Estimated by a model fitted to DFT

{"compound": "LaCuO₃(011̄2) (R3̄c)/K₂MgH₄(001) (I4/mmm)", "method": "estimated r2SCAN+rVV10", "remark": "this method failed a lab check: work of separation", "work of separation (WoS) [J/m2]": 1.97}
{"compound": "CuInSe₂(101) (I4̄2d)/ScTaO₄(010) (P2/c)", "method": "estimated r2SCAN+rVV10", "work of separation (WoS) [J/m2]": 0.47}
{"compound": "HfRu(110) (Pm3̄m)/SiC(110) (F4̄3m)", "method": "estimated r2SCAN+rVV10", "remark": "this method failed a lab check: work of separation", "work of separation (WoS) [J/m2]": 4.81}
{"compound": "Pd(100) (Fm3̄m)/CrO₂(110) (P4₂/mnm)", "method": "estimated r2SCAN+rVV10", "work of separation (WoS) [J/m2]": 1.77}
{"compound": "Ca₂Nb₂O₇(110) (Fd3̄m)/InAs(110) (F4̄3m)", "method": "estimated r2SCAN+rVV10", "work of separation (WoS) [J/m2]": 0.38}
{"compound": "PdSb₂(100) (Pa3̄)/ZnS(110) (F4̄3m)", "method": "estimated r2SCAN+rVV10", "remark": "this method failed a lab check: work of separation", "work of separation (WoS) [J/m2]": 0.46}
{"compound": "Ni₃C(011̄2) (R3̄c)/Ti₂N(111) (P4₂/mnm)", "method": "estimated r2SCAN+rVV10", "work of separation (WoS) [J/m2]": 4.24}
{"compound": "InGaP₂(100) (P4̄m2) [zincblende (110)]/Ba₃As₂O₈(0001) (R3̄m)", "method": "estimated r2SCAN+rVV10", "work of separation (WoS) [J/m2]": 0.3}
{"compound": "P63/mmc Mg(10-10) on Cmcm ZrSi2(001)", "method": "estimated r2SCAN+rVV10", "work of separation (WoS) [J/m2]": 1.66}
{"compound": "In(001) (I4/mmm)/ThP(100) (Fm3̄m)", "method": "estimated r2SCAN+rVV10", "work of separation (WoS) [J/m2]": 1.11}
{"compound": "YB₄(001) (P4/mbm)/TaON(100) (P2₁/c)", "method": "estimated r2SCAN+rVV10", "remark": "this method failed a lab check: work of separation", "work of separation (WoS) [J/m2]": 2.5}
{"compound": "LaNi₂(110) (Fd3̄m)/YPd₃(110) (Pm3̄m)", "method": "estimated r2SCAN+rVV10", "work of separation (WoS) [J/m2]": 3.21}
{"compound": "Ti₅Se₄(110) (I4/m)/HoMg(100) (Pm3̄m)", "method": "estimated r2SCAN+rVV10", "work of separation (WoS) [J/m2]": 1.78}
{"compound": "P63/mcm Nb5N6(10-10) on Fd-3m ZnAl2S4(100)", "method": "estimated r2SCAN+rVV10", "remark": "this method failed a lab check: work of separation", "work of separation (WoS) [J/m2]": 1.86}
{"compound": "TmOI(001) (P4/nmm)/BP(110) (F4̄3m)", "method": "estimated r2SCAN+rVV10", "work of separation (WoS) [J/m2]": 0.2}
{"compound": "BaHBr(001) (P4/nmm)/BaMg₂P₂(0001) (P3̄m1)", "method": "estimated r2SCAN+rVV10", "work of separation (WoS) [J/m2]": 0.26}
{"compound": "Cu₂GeTe₃(121) (Imm2)/TaO₂(100) (P4₂/mnm)", "method": "estimated r2SCAN+rVV10", "work of separation (WoS) [J/m2]": 0.92}
{"compound": "SnS₂(0001) (P3̄m1)/BaMg₂P₂(0001) (P3̄m1)", "method": "estimated r2SCAN+rVV10", "work of separation (WoS) [J/m2]": 0.55}
{"compound": "K₂Te(110) (Fm3̄m)/AlInP₂(112) (P4̄m2) [zincblende (110)]", "method": "estimated r2SCAN+rVV10", "work of separation (WoS) [J/m2]": 0.66}
{"compound": "ZrRh₃(100) (Pm3̄m)/LiF(100) (Fm3̄m)", "method": "estimated r2SCAN+rVV10", "remark": "this method failed a lab check: work of separation", "work of separation (WoS) [J/m2]": 0.89}
{"compound": "ZrW₂(110) (Fd3̄m)/Pt₅Se₄(001) (P2₁/c)", "method": "estimated r2SCAN+rVV10", "work of separation (WoS) [J/m2]": 3.19}
{"compound": "Ni₂Si(100) (Pnma)/La₂SiO₅(100) (P2₁/c)", "method": "estimated r2SCAN+rVV10", "remark": "this method failed a lab check: work of separation", "work of separation (WoS) [J/m2]": 1.58}
{"compound": "CaO₂H₂(0001) (P3̄m1)/GdVO₄(100) (I4₁/amd)", "method": "estimated r2SCAN+rVV10", "work of separation (WoS) [J/m2]": 0.52}
{"compound": "Pb(111) deposited on SnO₂(110) (rutile type)", "method": "estimated r2SCAN+rVV10", "remark": "this method failed a lab check: a work of adhesion's change between two substrates", "interfacial cleavage energy [J/m2]": 0.97}